ML-r2SCAN+rVV10 predicts that amorphous P67Ta33 oxide (remark: a learned potential made the glass) has an elastic modulus of 66 GPa. ML-DFT-r2SCAN gives a (100)-oriented surface of orthorhombic Zn3P4Se [Pna2_1] an IP of 5.33 eV. ML-r2SCAN+rVV10 gives monolayer WSSe (Se side down) on CoSi2(111) a rigid work of separation of 0.37 J/m2. an ML model of a dielectric-dependent hybrid + spin-orbit coupling predicts that β-Al0.75Ga1.25O3/β-Al1.5Ga0.5O3 on β-Al1.25Ga0.75O3(001) (remark: this method failed a lab check) has an E_c(second layer) - E_c(first layer) of 0.71 eV.